Estimates for ideal, clean interfaces

With estimated r2SCAN+rVV10, we obtain for K (110) on ZrO2-terminated BaZrO3 (001) (remark: this method failed a lab check: a work of adhesion's change between two substrates) a W_sep of 0.63 J/m².

With estimated r2SCAN+rVV10, we obtain for P6_3/mmc ZrNi3 (0001) on top of Pm-3m NdZn (110) a W_sep of 2.92 J/m².

With estimated r2SCAN+rVV10, we obtain for C2/m Pt3Si (110) on top of P-3m1 Hf2N2S (0001) (remark: this method failed a lab check: work of separation) a W_sep of 1.88 J/m².

With estimated r2SCAN+rVV10, we obtain for Pnma PdSi(111) on P42/mnm SnO2(100) (remark: this method failed a lab check: work of separation) a W_sep of 1.9 J/m².

With estimated r2SCAN+rVV10, we obtain for Fm-3m Au (100) on top of I4/m Ti4O5 (101) a W_sep of 3.11 J/m².

Calculations on Fm-3m Rh(100) on Cmcm ZrGe2(001) with estimated r2SCAN+rVV10 yield a W_sep of 4.31 J/m².

With estimated r2SCAN+rVV10, we obtain for Pmc2_1 AlGaN2 (100) [wurtzite (11-20)] on top of Aem2 Bi2TeO5 (100) a W_sep of 1.12 J/m².

With estimated r2SCAN+rVV10, we obtain for I-42d AgGaTe2 (110) on top of Fm-3m KCl (110) a W_sep of 0.43 J/m².